Surrogate-model predictions for possibly hypothetical materials (not calculations):

Q: What does ML-r2SCAN give for MgNi4Al in Cmmm?
A: The G-modulus is 76 GPa.